Estimates, from a fitted model

For each compound: ML-estimated band gap energy [electron volts]; ML-estimated static dielectric constant ε(0)
B6As0.02P0.98 = 3.3, 7.5
La4NiSb2O10 = 2.6, 21.6
CsMnS3N3 = 2.2, 7.0
K2WSe3.8S0.2 = 2.0, 8.3
Au0.85Al0.15Cl3 = 1.9, 4.52
Hg3SbTe4Cl = 1.6, 30.9
BaSi2CoO6 = 3.6, 8.6
Eu3In0.4Ga1.6P4 = 0.66, 16.3
Cu1.6Zn1.25Sn0.882Si0.098Se4 = 1.2, 12.0
Fe3TeO6 = 2.3, 15.6
CrO5SiY = 3.6, 10.9
Te0.3O0.7 = 3.1, 16.2
CuNdSe3Tb = 1.4, 17.7
Zn1.1Cd0.9GeS4 = 3.1, 9.1
InGeTe = 0.70, 13.0
InGaZn5Te8 = 1.7, 11.1
Si(SeO3)2 = 5.8, 6.9
CuBiO3 (P-1) = 1.1, 21.2
Er3S4I = 2.8, 11.9
SrRuO2Br = 1.3, 11.3
InRuO4 = 0.54, 22.4
TlAlI3 = 3.0, 9.8
CaPrSn2S6 (Pmc21, no. 26) = 1.2, 20.2
Cl3La3MoO6 = 3.4, 16.5